compound & space group & system & functional & result \\
\hline
Nd3IrO7 & P-6m2 & at 300 K & ML-DFT (r2SCAN) & κ$_{lat}$ without phonon-isotope scattering 3.3 W/(m K) \\
Cs3Rb7Ge2Sb6P4Se3 & C2/m & - & ML-r²SCAN+rVV10 & directionally averaged lattice thermal conductivity κ$_{l}$ at room temperature for a monoisotopic composition (Peierls–Boltzmann equation, r2SCAN) 0.311 W/(m K) \\
Cd$_{2}$Al$_{2}$O$_{5}$ & Cc & temperature: 300 K & ML-r²SCAN+U & κ$_{lat}$ without phonon-isotope scattering 3.6 W/(m K) \\
Ca$_{7}$Ga$_{14}$Te$_{31}$P$_{4}$Se$_{3}$ & R$\bar{3}$c & temperature: 300 K & ML-r²SCAN+rVV10 & κ$_{lat}$ without phonon-isotope scattering 0.54 W/(m K) \\
cubic Sr$_{2}$CrSbO$_{6}$ & - & temperature: 300 K & ML-r²SCAN+U & κ$_{lat}$ without phonon-isotope scattering 7.1 W/(m K) \\
Ba$_{4}$Y$_{2}$O$_{7}$ & Cmce & temperature: 300 K & ML-r²SCAN+U & κ$_{lat}$ without phonon-isotope scattering 1.37 W/(m K) \\
Cd$_{2}$SnSiAs$_{4}$ & I$\bar{4}$ & - & ML-DFT (r2SCAN) & directionally averaged lattice thermal conductivity κ$_{l}$ at room temperature for a monoisotopic composition (Peierls–Boltzmann equation, r2SCAN) 6.5 W/(m K) \\
Cs3AlAs2 & C2/c & at 300 K & ML-r²SCAN+rVV10 & κ$_{lat}$ without phonon-isotope scattering 0.43 W/(m K) \\
HgGa2B2O7 & Cmcm & at 300 K & ML-DFT (r2SCAN) & κ$_{lat}$ without phonon-isotope scattering 3.6 W/(m K) \\
SiO(SO3) & Pmc21 & temperature: 300 & ML-DFT (r2SCAN) & directionally averaged lattice thermal conductivity κ$_{l}$ at room temperature for a monoisotopic composition (Peierls–Boltzmann equation, r2SCAN) 3.8 W/(m K) \\
Zn$_{2}$SnPb$_{2}$O$_{8}$ & C2/c & temperature: 300 K & ML-DFT (r2SCAN) & κ$_{lat}$ without phonon-isotope scattering 5.0 W/(m K) \\
La4Gd2BeCd2O11 & P1 & temperature: 300 & ML-DFT (r2SCAN) & directionally averaged lattice thermal conductivity κ$_{l}$ at room temperature for a monoisotopic composition (Peierls–Boltzmann equation, r2SCAN) 2.30 W/(m K) \\
CsK$_{2}$BP$_{2}$ & C2/c & - & ML-r²SCAN+rVV10 & directionally averaged lattice thermal conductivity κ$_{l}$ at room temperature for a monoisotopic composition (Peierls–Boltzmann equation, r2SCAN) 0.72 W/(m K) \\
Li$_{2}$MgSiS$_{4}$ & P1 & temperature: 300 K & ML-r²SCAN+rVV10 & κ$_{lat}$ without phonon-isotope scattering 7.8 W/(m K) \\
Ta$_{3}$ZrO$_{8}$ & I$\bar{4}$2m & temperature: 300 K & ML-DFT (r2SCAN) & κ$_{lat}$ without phonon-isotope scattering 3.6 W/(m K) \\
chlormanganokalite (K$_{4}$MnCl$_{6}$) & - & temperature: 300 K & ML-r²SCAN+U+rVV10 & κ$_{lat}$ without phonon-isotope scattering 0.75 W/(m K) \\
ThHfO$_{4}$ & P2$_{1}$/m & temperature: 300 & ML-DFT (r2SCAN) & directionally averaged lattice thermal conductivity κ$_{l}$ at room temperature for a monoisotopic composition (Peierls–Boltzmann equation, r2SCAN) 6.9 W/(m K) \\
ScInS$_{3}$ & P6$_{3}$cm & - & ML-DFT (r2SCAN) & directionally averaged lattice thermal conductivity κ$_{l}$ at room temperature for a monoisotopic composition (Peierls–Boltzmann equation, r2SCAN) 3.4 W/(m K) \\
Hf$_{3}$GeO$_{8}$ & C222 & - & ML-DFT (r2SCAN) & directionally averaged lattice thermal conductivity κ$_{l}$ at room temperature for a monoisotopic composition (Peierls–Boltzmann equation, r2SCAN) 8.7 W/(m K) \\
SrGa$_{4}$Te$_{7}$ & Pmn2$_{1}$ & temperature: 300 & ML-DFT (r2SCAN) & directionally averaged lattice thermal conductivity κ$_{l}$ at room temperature for a monoisotopic composition (Peierls–Boltzmann equation, r2SCAN) 0.47 W/(m K) \\
Dy$_{2}$MoWBr$_{2}$O$_{8}$ & P$\bar{1}$ & temperature: 300 K & ML-DFT (r2SCAN) & κ$_{lat}$ without phonon-isotope scattering 1.24 W/(m K) \\
Na$_{2}$Tl$_{4}$V$_{3}$Ag$_{3}$Se$_{12}$ & Cmc2$_{1}$ & temperature: 300 K & ML-DFT (r2SCAN) & κ$_{lat}$ without phonon-isotope scattering 0.240 W/(m K) \\
Zn$_{3}$Ga$_{2}$Se$_{6}$ & C2 & temperature: 300 & ML-r²SCAN+rVV10 & directionally averaged lattice thermal conductivity κ$_{l}$ at room temperature for a monoisotopic composition (Peierls–Boltzmann equation, r2SCAN) 7.9 W/(m K) \\
Sr$_{3}$SnSe$_{4}$ & Cmmm & temperature: 300 K & ML-r²SCAN+rVV10 & κ$_{lat}$ without phonon-isotope scattering 2.32 W/(m K) \\